Neural-network predictions (not first-principles results):

1. ScSbSe3 (space group P21/m), Au on the Se site (Au_Se): ML-HSE (remark: further charges may be stable) (0/-1) defect level above the top of the valence band 0.30 eV